Machine-learning estimates, not calculations

The As_Ga-V_As complex in zinc-blende GaAs was studied in ML-predicted HSE06, where its binding energy for E_F pinned at the conduction band's bottom equals 1.39 eV.
Within ML-HSE06, interstitial Cr next to interstitial Li in diamond cubic Si (space group Fd-3m) is found to have a binding energy for all-neutral constituents of 0.34 eV.
The Be_Zr-C_O pair in HfZrO4 (space group Pc) (an ordered alloy) was studied in ML-HSE06, where its binding energy (positive if they attract) (Be_Zr(-2) + C_O(+4) → Be_Zr–C_O(+2)) equals 4.15 eV.
Within ML-estimated HSE06, a cobalt atom at an interstitial site beside substitutional lithium on the zirconium sublattice in monoclinic ZrO2 (space group P21/c) is found to have a binding energy (attraction positive) for Li_Zr(-1) + Co_i(+3) → Li_Zr–Co_i(+2) of 2.13 eV.
Ta on Mo's site next to interstitial Co in 2H-MoS2 (space group P63/mmc) was studied in ML-predicted HSE06, where its pair binding energy (Ta_Mo(-1) + Co_i(+1) → Ta_Mo–Co_i(0)) equals 0.51 eV.
The nearest-neighbour pair of Cl occupying one C site and the I_Si substitutional defect in 4H-SiC (space group P63mc) was studied in surrogate HSE06, where its defect-pair binding energy for Cl_C(+1) + I_Si(0) → Cl_C–I_Si(+1) equals 2.79 eV.
Within surrogate HSE06, the nearest-neighbour pair of the Hf_Si substitutional defect and Se occupying one O site in orthorhombic Si2N2O is found to have a reaction energy gain for Hf_Si(-1) + Se_O(0) → Hf_Si–Se_O(-1) of 0.68 eV.
Within surrogate HSE06, the 1NN complex of substitutional Ge on the Ga site with N occupying one As site in In0.5Ga0.5As, with In and Ga in alternate (001) planes (the real alloy is mostly random) is found to have a binding energy (attraction positive) for Ge_Ga(+1) + N_As(0) + 2 e⁻ → Ge_Ga–N_As(-1) of 0.03 eV.
Re on B's site next to interstitial F in zinc-blende BAs was studied in ML-predicted HSE06, where its complex binding energy, Re_B(+1) + F_i(-1) → Re_B–F_i(0) equals 1.06 eV.
The Hf_Ge-Ti_Ge complex in quartz-type GeO2 was studied in ML-predicted HSE06, where its pair binding energy (Hf_Ge(0) + Ti_Ge(0) → Hf_Ge–Ti_Ge(0)) equals 0.05 eV.
A complex of a Ge atom occupying a Zn site and substitutional Hf on the Zn sublattice in zincite (ZnO) was studied in ML-estimated HSE06, where its binding energy with the Fermi level at mid-gap equals -1.64 eV.
The Nb_Al-O_N complex in wurtzite AlN (space group P63mc) was studied in ML-predicted HSE06, where its pair binding energy at total charge -2 equals 1.56 eV.
Within ML-HSE06, a nearest-neighbor pair of a Fe_Ti substitution and bromine on the oxygen site in rutile TiO2 is found to have a fixed-charge binding energy for Br_O(+1) + Fe_Ti(-1) → Br_O–Fe_Ti(0) of 0.26 eV.
Within ML-estimated HSE06, interstitial Cu next to interstitial O in α-quartz SiO2 is found to have a fixed-charge binding energy (q = -3) of -0.59 eV.
A nearest-neighbor pair of Mg on the Al site and an In_Al substitution in θ-Al2O3 was studied in estimated HSE06, where its reaction energy gain for In_Al(0) + Mg_Al(-1) → In_Al–Mg_Al(-1) equals 0.02 eV.
Within estimated HSE06, substitutional Sn on the In site immediately neighbouring the Zr-on-Ga substitution in crystalline InGaZnO4, with Ga and Zn ordered in rows is found to have a E_B (neutral) of -0.23 eV.
Within surrogate HSE06, calcium replacing a silicon atom paired with a magnesium atom occupying a silicon site in β-Si3N4 is found to have an association energy for Ca_Si(0) + Mg_Si(0) → Ca_Si–Mg_Si(0) of 1.92 eV.
The Hf_Ca-Na_Ca pair in CaF2 (space group Fm-3m) was studied in ML-predicted HSE06, where its binding energy of the complex formed via Hf_Ca(0) + Na_Ca(-1) → Hf_Ca–Na_Ca(-1) equals 0.16 eV.
A complex of a Cl_N substitution and Mg at a B site in h-BN was studied in surrogate HSE06, where its binding energy at E_F = the valence band's top equals 1.1 eV.
Selenium at a sulfur site beside substitutional sodium on the tungsten sublattice in tungstenite (WS2) (space group P63/mmc) was studied in surrogate HSE06, where its charge-conserving binding energy for Na_W(-3) + Se_S(0) → Na_W–Se_S(-3) equals -0.07 eV.
Zn on Ga's site next to interstitial Mn in zinc-blende GaP was studied in surrogate HSE06, where its stabilization energy of the pair in Zn_Ga(-1) + Mn_i(+1) → Zn_Ga–Mn_i(0) equals 0.7 eV.
The nearest-neighbour configuration of the Cr interstitial and an extra Mn atom between lattice sites in diamond was studied in ML-predicted HSE06, where its binding energy at E_F = mid-gap equals 1.63 eV.
As on Sn's site next to Te on O's site in rutile SnO2 (space group P42/mnm) was studied in ML-estimated HSE06, where its equilibrium binding energy at the valence band's top equals -0.56 eV.
Within ML-estimated HSE06, Cd on La's site next to Zn on La's site in rhombohedral LaAlO3 (space group R-3c) is found to have a fixed-charge binding energy for Cd_La(-1) + Zn_La(-3) → Cd_La–Zn_La(-4) of -0.1 eV.
A defect pair of a tantalum-for-germanium substitution and a vanadium-for-silicon substitution in zincblende Si0.5Ge0.5 (space group F-43m, cubic) (ordered alloy) was studied in ML-estimated HSE06, where its pair binding energy (positive = bound) for Ta_Ge^{+1} + vanadium_Si^{-1} -> (Ta_Ge-vanadium_Si)^{0} equals 0.78 eV.
One O atom in an interstitial position with Ga substituting for Cd as its nearest neighbour in zinc-blende CdTe was studied in ML-HSE06, where its defect-pair binding energy for Ga_Cd(+1) + O_i(0) → Ga_Cd–O_i(+1) equals 0.2 eV.
Within ML-HSE06, the first-neighbour pair formed by interstitial Li and Ge on the Y sublattice in bixbyite Y2O3 is found to have a binding energy of the complex formed via Ge_Y(-3) + Li_i(+1) → Ge_Y–Li_i(-2) of 1.71 eV.
S occupying one O site next to a vacant Ti site in tetragonal SrTiO3 was studied in surrogate HSE06, where its fixed-charge binding energy (q = +4) equals 4.43 eV.
The P_O-Co_i complex in monoclinic HfO2 was studied in ML-predicted HSE06, where its binding energy for P_O(+2) + Co_i(+2) → P_O–Co_i(+4) equals 0.06 eV.
The Si-on-In substitution paired with the O_In substitutional defect at nearest-neighbour distance in bixbyite In2O3 was studied in estimated HSE06, where its energy released by the reaction O_In(0) + Si_In(+1) → O_In–Si_In(+1) equals 1.01 eV.
A carbon atom occupying a magnesium site paired with titanium replacing a magnesium atom in rock-salt MgO was studied in estimated HSE06, where its Fermi-level-dependent binding energy at mid-gap equals 0.08 eV.
Within ML-HSE06, Ag substituting for Sn and N substituting for O side by side in romarchite (SnO) is found to have a binding energy, neutral complex from neutral partners of 0.71 eV.